Surrogate-model predictions

| crystal | method | remark | separation work [J/m^2] |
|---|---|---|---|
| C2/m NbTe2(10-1) on I4/mmm Ca2ZnN2(001) | estimated r2SCAN+rVV10 | this method failed a lab check: work of separation | 0.45 |
| cubic Rb2PtCl6 (111) covered by cubic PtAl (111) | estimated r2SCAN+rVV10 | this method failed a lab check: work of separation | 0.86 |